Machine-learning estimates, not calculations

| formula | theory | remark | result |
|---|---|---|---|
| La₂TiO₅(001) [Pnma] on an AlAs(110) [F4̄3m] substrate | ML-r2SCAN+rVV10 | - | ideal work of separation (W_sep) 1.85 J m-2 |
| Cd(0001) on Mo2C(111) (ζ-Fe2N structure) | ML-r2SCAN+rVV10 | this method has passed no lab check, and failed one on pairs that react | separation work 2.21 J m-2 |
| Mg(0001)/tetragonal zirconia-structured HfO₂(001) stack | ML-r2SCAN+rVV10 | this method failed a lab check: a work of adhesion's change between two substrates | separation work 0.88 J m-2 |
| VNi₃(001) [I4/mmm] on a Rh₂P(111) [Fm3̄m] substrate | ML-r2SCAN+rVV10 | - | ideal work of separation (W_sep) 3.72 J m-2 |
| TbHg(110) [Pm3̄m] on a Si₃Ge(110) [P4̄m2] [diamond structure (100)] substrate | ML-r2SCAN+rVV10 | this method failed a lab check: work of separation | ideal work of separation (W_sep) 2.31 J m-2 |
| Pd₃Te₂(110) [Cmcm] on an AlP(111)B [F4̄3m] substrate | ML-r2SCAN+rVV10 | this method failed a lab check: work of separation | ideal work of separation (W_sep) 1.68 J m-2 |
| Ca₃BiN(110) [Pm3̄m] on a Ca₄Sb₂O(001) [I4/mmm] substrate | ML-r2SCAN+rVV10 | - | ideal work of separation (W_sep) 0.6 J m-2 |
| WTe₂(001) [Pmn2₁] on a Ru(101̄0) [P6₃/mmc] substrate | ML-r2SCAN+rVV10 | - | ideal work of separation (W_sep) 1.66 J m-2 |
| SrPd₅(0001) [P6/mmm] on a Be(101̄1) [P6₃/mmc] substrate | ML-r2SCAN+rVV10 | - | ideal work of separation (W_sep) 4.23 J m-2 |
| I4/mmm VNi3(101) on Fm-3m Co2FeAl(111) | ML-r2SCAN+rVV10 | - | ideal work of separation (W_sep) 5.53 J m-2 |
| Zr₃Al₃C₅(0001) [P6₃/mmc] on a MgAl₂C₂(0001) [P3̄m1] substrate | ML-r2SCAN+rVV10 | this method failed a lab check: work of separation | ideal work of separation (W_sep) 3.25 J m-2 |
| Se(101̄0) [P3₁21] on a HfO₂(101̄) [P2₁/c] substrate | ML-r2SCAN+rVV10 | - | ideal work of separation (W_sep) 0.5 J m-2 |
| Sr(001)/NbC(001) stack | ML-r2SCAN+rVV10 | this method has passed no lab check, and failed one on pairs that react | separation work 1.38 J m-2 |
| Fm-3m Ag(100) on R-3m RbTmS2(0001) | ML-r2SCAN+rVV10 | this method failed a lab check: work of separation | ideal work of separation (W_sep) 0.3 J m-2 |
| MoC(101̄0) [P6̄m2] on a Ni₃N(112̄1) [P6₃22] substrate | ML-r2SCAN+rVV10 | - | ideal work of separation (W_sep) 4.33 J m-2 |
| AlTi₄N₃(0001) [P6₃/mmc] on a MgCl₂(0001) [P3̄m1] substrate | ML-r2SCAN+rVV10 | this method failed a lab check: work of separation | ideal work of separation (W_sep) 0.19 J m-2 |
| Pt(111)/NaCl(110) stack | ML-r2SCAN+rVV10 | this method failed a lab check: a work of adhesion's change between two substrates | separation work 0.67 J m-2 |
| Cu₃AsS₄(010) [Pmn2₁] on a Li₂CeN₂(0001) [P3̄m1] substrate | ML-r2SCAN+rVV10 | - | ideal work of separation (W_sep) 0.72 J m-2 |
| MnPt(101) [P4/mmm] on a MoC(101̄0) [P6̄m2] substrate | ML-r2SCAN+rVV10 | - | ideal work of separation (W_sep) 3.8 J m-2 |
| Pm-3m AuZn(110) on Pm-3n Nb3Sn(110) | ML-r2SCAN+rVV10 | - | ideal work of separation (W_sep) 3.9 J m-2 |
| MgO(100) [Fm3̄m] on a KDyS₂(101̄4) [R3̄m] substrate | ML-r2SCAN+rVV10 | - | ideal work of separation (W_sep) 0.55 J m-2 |
| P4/mmm SrNb4O6(001) on Pm-3m LaSn3(100) | ML-r2SCAN+rVV10 | - | ideal work of separation (W_sep) 1.23 J m-2 |
| TaNi₂(110) [I4/mmm] on a CaI₂(0001) [P3̄m1] substrate | ML-r2SCAN+rVV10 | this method failed a lab check: work of separation | ideal work of separation (W_sep) 0.45 J m-2 |
| Sc₃InN(100) [Pm3̄m] on a Ca₂Sn(100) [Pnma] substrate | ML-r2SCAN+rVV10 | this method failed a lab check: work of separation | ideal work of separation (W_sep) 1.38 J m-2 |
| GeAsSe(001) [Pnna] on a Mg₂V₂O₇(010) [P1̄] substrate | ML-r2SCAN+rVV10 | - | ideal work of separation (W_sep) 0.25 J m-2 |
| I4/mcm Zr2Si(101) on R-3m RbSmO2(10-14) | ML-r2SCAN+rVV10 | this method failed a lab check: work of separation | ideal work of separation (W_sep) 1.33 J m-2 |
| Hf₃AlN(021) [Cmcm] on a Ta₅N₆(101̄0) [P6₃/mcm] substrate | ML-r2SCAN+rVV10 | - | ideal work of separation (W_sep) 3.92 J m-2 |
| Ca₂SiO₄(100) [Pnma] on a KDyS₂(101̄4) [R3̄m] substrate | ML-r2SCAN+rVV10 | - | ideal work of separation (W_sep) 0.85 J m-2 |
| WC(101̄0) [P6̄m2] on a TbMg(100) [Pm3̄m] substrate | ML-r2SCAN+rVV10 | - | ideal work of separation (W_sep) 3.9 J m-2 |
| Ti₂GaN(101̄0) [P6₃/mmc] on a HfSiO₄(100) [I4₁/amd] substrate | ML-r2SCAN+rVV10 | this method failed a lab check: work of separation | ideal work of separation (W_sep) 0.79 J m-2 |
| K(110)/ε-TaN-structured TaN(101̄1) stack | ML-r2SCAN+rVV10 | this method has passed no lab check, and failed one on pairs that react | separation work 1.14 J m-2 |
| AgI(100) [F4̄3m] on a KCl(110) [Fm3̄m] substrate | ML-r2SCAN+rVV10 | - | ideal work of separation (W_sep) 0.35 J m-2 |